Estimates for ideal, clean interfaces

surrogate r2SCAN+rVV10 predicts that a ScRh3 (110) [Pm-3m]/Ag (110) [Fm-3m] stack has an interfacial work of separation of 3.44 J/m2.
surrogate r2SCAN+rVV10 gives Im-3m K(100) on I4/mcm Hf2Si(101) an interfacial work of separation of 0.76 J/m2.
surrogate r2SCAN+rVV10 gives a LuPd (110) [Pm-3m]/InTe (100) [Fm-3m] stack an interfacial work of separation of 1.67 J/m2.
surrogate r2SCAN+rVV10 predicts that an Ir (111) [Fm-3m]/MoP (10-11) [P-6m2] stack has an interfacial work of separation of 4.57 J/m2.
surrogate r2SCAN+rVV10 gives a TiW (100) [Fd-3m] [bcc (100)]/Ca3SnO (100) [Pm-3m] stack (remark: this method failed a lab check: work of separation) an interfacial work of separation of 1.16 J/m2.
surrogate r2SCAN+rVV10 predicts that Pm-3m VTc(110) on P42/mnm CrO2(101) has an interfacial work of separation of 3.93 J/m2.
surrogate r2SCAN+rVV10 predicts that P4/mbm V3B2(110) on Pnma PtSi(101) has an interfacial work of separation of 4.51 J/m2.
surrogate r2SCAN+rVV10 predicts that P63/mmc NbSe2(0001) on I4/mmm Ca4As2O(101) (remark: this method failed a lab check: work of separation) has an interfacial work of separation of 0.93 J/m2.
surrogate r2SCAN+rVV10 gives a ZnAs (010) [Pbca]/CdZnTe2 (100) [P-4m2] [zincblende (110)] stack an interfacial work of separation of 0.53 J/m2.
surrogate r2SCAN+rVV10 predicts that the Al-terminated 211 MAX-type Ta2AlC (0001)–Fe (110) interface (remark: this method has passed no lab check, and failed one on pairs that react) has an interfacial work of separation of 3.74 J/m2.
surrogate r2SCAN+rVV10 gives Pm-3m CoAl(100) on Fd-3m LaRu2(111) an interfacial work of separation of 3.7 J/m2.
surrogate r2SCAN+rVV10 gives a ZrGeTe4 (010) [Cmc2_1]/La2TiO5 (001) [Pnma] stack an interfacial work of separation of 0.66 J/m2.